Surrogate-model predictions

Rh(111) on LaScO3(100) (orthorhombic perovskite structure)
functional: ML-predicted r2SCAN+rVV10
remark: this method failed a lab check: a work of adhesion's change between two substrates
interface separation energy: 1.64 J/m^2

trigonal TiSe$_{2}$(0001)/tetragonal HfSiS(001)
functional: ML-predicted r2SCAN+rVV10
work of separation per unit area: 0.34 J/m^2

K-terminated cubic perovskite-type KMgF$_{3}$(001)/La(111) interface
functional: ML-predicted r2SCAN+rVV10
remark: this method failed a lab check: a work of adhesion's change between two substrates
interface separation energy: 0.52 J/m^2

cubic Fe$_{4}$N(100)/half-Heusler LiAlSi(100)
functional: ML-predicted r2SCAN+rVV10
remark: this method failed a lab check: work of separation
work of separation per unit area: 3.27 J/m^2

bcc V(100)/cubic Ir(100)
functional: ML-predicted r2SCAN+rVV10
work of separation per unit area: 6.23 J/m^2

I4/mcm Nb5Ge3(110) on P-4m2 AlInAs2(112) [zincblende (110)]
functional: ML-predicted r2SCAN+rVV10
remark: this method failed a lab check: work of separation
work of separation per unit area: 2.17 J/m^2

P63/mmc PdTe(10-10) on P63/m Nb3Se4(10-10)
functional: ML-predicted r2SCAN+rVV10
work of separation per unit area: 1 J/m^2

tetragonal SrNb$_{4}$O$_{6}$(001)/tetragonal LaOBr(001)
functional: ML-predicted r2SCAN+rVV10
remark: this method failed a lab check: work of separation
work of separation per unit area: 0.84 J/m^2

tetragonal ZnF$_{2}$(101)/tetragonal AgYTe$_{2}$(100)
functional: ML-predicted r2SCAN+rVV10
work of separation per unit area: 0.85 J/m^2

orthorhombic TlF(001)/orthorhombic RuP$_{2}$(010)
functional: ML-predicted r2SCAN+rVV10
work of separation per unit area: 0.76 J/m^2

Ir(001) on BaF2(110) (fluorite structure)
functional: ML-predicted r2SCAN+rVV10
remark: this method failed a lab check: a work of adhesion's change between two substrates
interface separation energy: 0.56 J/m^2

B-terminated aluminium diboride-type VB$_{2}$(0001)/La(111) interface
functional: ML-predicted r2SCAN+rVV10
remark: this method has passed no lab check, and failed one on pairs that react
interface separation energy: 4.12 J/m^2

hexagonal Ru(0001)/cubic LaPb$_{3}$(100)
functional: ML-predicted r2SCAN+rVV10
work of separation per unit area: 2.85 J/m^2

hexagonal MoC(10$\bar{1}$0)/orthorhombic BiInO$_{3}$(110)
functional: ML-predicted r2SCAN+rVV10
remark: this method failed a lab check: work of separation
work of separation per unit area: 1.22 J/m^2

cubic Ta$_{3}$Al$_{2}$C(110)/fcc Ac(111)
functional: ML-predicted r2SCAN+rVV10
work of separation per unit area: 2.48 J/m^2

AlB2-type ThNi$_{2}$(0001)/cubic ZrB$_{12}$(111)
functional: ML-predicted r2SCAN+rVV10
work of separation per unit area: 5.01 J/m^2

F-43m SiC(110) on Ia-3 Gd2O3(110)
functional: ML-predicted r2SCAN+rVV10
work of separation per unit area: 1.84 J/m^2

hexagonal Zr(0001)/rhombohedral Bi$_{2}$Te$_{3}$(0001)
functional: ML-predicted r2SCAN+rVV10
remark: this method failed a lab check: work of separation
work of separation per unit area: 1.95 J/m^2

trigonal SiTe$_{2}$(0001)/CaFe2O4-type SrY$_{2}$O$_{4}$(100)
functional: ML-predicted r2SCAN+rVV10
remark: this method failed a lab check: work of separation
work of separation per unit area: 0.44 J/m^2

orthorhombic SrSn(010)/cubic LuPd(110)
functional: ML-predicted r2SCAN+rVV10
work of separation per unit area: 1.07 J/m^2

C15 NdMg$_{2}$(100)/tetragonal KGa$_{3}$(112)
functional: ML-predicted r2SCAN+rVV10
remark: this method failed a lab check: work of separation
work of separation per unit area: 1.87 J/m^2

fcc Ag(110)/cubic ScPd$_{3}$(100)
functional: ML-predicted r2SCAN+rVV10
work of separation per unit area: 2.82 J/m^2

orthorhombic AlGaN$_{2}$(100) [wurtzite (11-20)]/cubic CeO$_{2}$(110)
functional: ML-predicted r2SCAN+rVV10
work of separation per unit area: 1.96 J/m^2

L12 CuAu$_{3}$(100)/PbFCl-type CaHBr(001)
functional: ML-predicted r2SCAN+rVV10
remark: this method failed a lab check: work of separation
work of separation per unit area: 0.42 J/m^2